Machine-learning estimates, not calculations

{"compound": "monoclinic HfO2", "system": "As_O substitutional defect as a nearest neighbour of one Ba atom in place of a host Hf atom", "method": "surrogate HSE06", "remark": "shallow levels aren't counted", "ε(+3/+1) − E_V [eV]": 2.32}
{"compound": "4H-SiC", "system": "nearest-neighbour pair of one Sc atom in place of a host Si atom and the H_C substitutional defect", "method": "ML-HSE06", "remark": "shallow levels aren't counted", "transition level above valence band (-1/-2) [eV]": 1.98}
{"compound": "Hf0.5Zr0.5O2 in hafnia's polar orthorhombic form, with Hf and Zr in alternate (001) planes", "system": "single As atom replacing Hf and the Be_i defect on neighbouring sites", "method": "surrogate HSE06", "remark": "shallow levels aren't counted", "E(+1/-1) − E_VBM [eV]": 4.22}